These calculated values have been blurred a little, so none is exact

Compound & Symmetry & System & Theory & Remark & Result \\
\hline
4H-SiC & - & O on C's site next to S on C's site & approximate HSE06 & - & binding energy (positive if they attract) (O_C(0) + S_C(0) → O_C–S_C(0)) 0.78 eV \\
wurtzite GaN & P63mc & complex of substitutional C on the N sublattice and In at a Ga site & approximate HSE06 & C_N–In_Ga(+5) may not be converged & +5/+3 thermodynamic level below the CBM 3.18 eV \\
monoclinic HfO2 & - & S at a site normally held by O with Nb substituting for Hf as its nearest neighbour & approximate HSE06 & a level of Nb_Hf–S_O may be missing & neutral-state association energy 1.08 eV \\
bixbyite In2O3 & - & C on the O site next to an extra, interstitial F atom & approximate HSE06 & C_O–F_i(+2) can rearrange into a lower defect; at or just beyond a band edge in HSE06 & transition level below conduction band (+2/0) -0.12 eV \\
α-quartz SiO2 & - & nearest-neighbor pair of an extra, interstitial F atom and B in place of one Si atom & approximate HSE06 & B_Si–F_i can rearrange into a lower defect; F_i can rearrange into a lower defect & binding energy (positive if they attract) (Fermi level at mid-gap) -1.15 eV \\
HfZrO4 & Pc & Cu in interstitial configuration with charge +2, ordered ferroelectric, unpaired electrons: 1 & approximate HSE06 & - & migration barrier (along [1 0 0]) 2.18 eV \\
monoclinic ZrO2 & - & single H interstitial and the Ta-on-Zr substitution on neighbouring sites & approximate HSE06 & - & +2/0 level below the conduction band minimum 1.28 eV \\
BN & - & mobile interstitial Ga, q = +1, hexagonal & approximate HSE06 & - & diffusion barrier (within the (0 0 1) plane) 0.21 eV \\
wurtzite AlN & - & one Hf atom in place of a host Al atom immediately neighbouring the V_N defect & approximate HSE06 & - & -1/-2 ionization level above the VBM 5.12 eV \\
silicon & - & vacant Si site immediately neighbouring the Sn_Si substitutional defect & approximate HSE06 & - & binding energy of the pair in charge state -1 1.03 eV \\
hexagonal La2O3 & - & vacancy on the La sublattice next to a vacant O site & approximate HSE06 & the host may rearrange around v_La–v_O(+2); a lower state of v_La–v_O(+2) may be missing; the host may rearrange around v_La–v_O(+1) & +2/+1 charge-state transition energy above the VBM 0.6 eV \\
cubic Sc2O3 & - & F_O-N_O pair & approximate HSE06 & - & ε(-1/-2) − E_V 5.9 eV \\